Machine-learning estimates, not calculations

- Pm-3m FeRh(111) on C2/m CoGe(100): ML-predicted r2SCAN+rVV10 work of separation 4.05 J/m2
- film of hexagonal Y₅Ge₃(101̄0) on hexagonal Tc(101̄1): ML-predicted r2SCAN+rVV10 work of separation 4.01 J/m2
- film of cubic PdGa(111) on trigonal SrZn₂P₂(0001): ML-predicted r2SCAN+rVV10 (remark: this method failed a lab check: work of separation) work of separation 1.97 J/m2
- film of orthorhombic YSi(010) on tetragonal CrO₂(100): ML-predicted r2SCAN+rVV10 work of separation 3.29 J/m2